Neither calculated nor measured, every value below is a machine-learned model's estimate of what the named method would find. Some random noise has been added.

The ML-estimated r2SCAN+rVV10 number for the interfacial work of separation (both surfaces relaxed, impurity retained by the one that binds it more strongly) of B-terminated HfB<sub>2</sub>(0001) covered first with 5.9 Al atoms per square nanometre and then with Cd(0001) (remark: this method has passed no lab check, and failed one on pairs that react) is 2.18 J/m2.
Here the work of separation for Ag(001) on SnO<sub>2</sub>(101) with C at 0.85 monolayer coverage between them (remark: not checked against measurements) is given by ML-estimated r2SCAN as about 0.4 J/m2.
For reference, the ML-estimated r2SCAN+rVV10 relaxed work of separation (cost per unit area of detaching the film, with the impurity on the more favourable face) for tetragonal zirconia-type ZrO<sub>2</sub>(001) covered first with 1.1e15 atoms/cm² of F and then with Sn(100) (remark: this method failed a lab check: a work of adhesion's change between two substrates) is 1.3 J/m2.
We report the ML-estimated r2SCAN relaxed adhesion energy (work per area to split the interface, minimized over which surface keeps the impurity) for the Ag(001)/quartz-type SiO<sub>2</sub>(0001) boundary decorated with a sheet density of 7.8e14 B atoms per cm² (remark: not checked against measurements) as 0.20 J/m2.
With the ML-estimated r2SCAN functional, the work of separation (relaxed, with the impurity staying on whichever surface gives the lower energy) for a layer of Pt(111) on a substrate of Ga-terminated Ti<sub>2</sub>GaC(0001) with 12.3 C atoms per square nanometre sandwiched between them (remark: not checked against measurements) works out to 1.6 J/m2.
For reference, the ML-estimated r2SCAN work of separation (relaxed, with the impurity staying on whichever surface gives the lower energy) for a film of CuAu(101) on Li<sub>3</sub>PO<sub>4</sub>(110) with a sheet density of 1.0e15 C atoms per cm² at the interface (remark: not checked against measurements) is 0.0 J/m2.
Density functional theory with ML-estimated r2SCAN+rVV10 puts the relaxed work of adhesion for Mg(0001) on Sc<sub>2</sub>O<sub>3</sub>(110) with O at 1 monolayer coverage between them (remark: this method failed a lab check: a work of adhesion's change between two substrates) at 1.5 J/m2.
Result for the Ga(010)/Y<sub>2</sub>O<sub>3</sub>(110) interface after the addition of B at a dose of 7.6e14 cm^-2 (remark: this method failed a lab check: a work of adhesion's change between two substrates), ML-estimated r2SCAN+rVV10 level, relaxed interfacial work of separation: about 1.4 J/m2.
